These calculated values have been blurred a little, so none is exact.

We consider the ZnCdTe (Zn content 6.25%)–CdSeTe (Te content 81.25%) heterointerface on Hg0.5625Cd0.4375Te(001), for which the approximate HSE06 with spin–orbit coupling CBO (second layer − the first layer) is -0.3 eV.
[approximate r2SCAN+rVV10] The work per unit area to separate the interface into two free surfaces for tetragonal tantalum dioxide (100) covered by tetragonal Ti3Ge(101) is 2.68 J/m^2.
Question: For the CdSTe (Te content 18.75%)–Cd0.625Mg0.375S0.3125Se0.6875 heterointerface on CdS0.8125Te0.1875(001), what is the CBO (second layer − the first layer) in approximate HSE06 with spin–orbit coupling? Answer: about 0.31 eV.
System: Be in place of Ga or In at the interface of In0.5Ga0.5As on InP(001) (1.43×10¹⁴ per cm²); functional: approximate HSE; partition energy in In0.5Ga0.5As relative to InP: -0.35 eV.
Within the approximate HSE approximation, the (0/2-) thermodynamic transition level above the valence band edge for the germanium-magnesium pair (Ge_Al–Mg_Al) in alpha-aluminum oxide takes the value 5.68 eV.
